Machine-learning estimates, not calculations

ZnTe (zinc telluride) in F4̄3m, diffusion of interstitial Bi, zinc-blende, q=+3
functional: estimated HSE06 hybrid DFT
migration barrier: 1.28 eV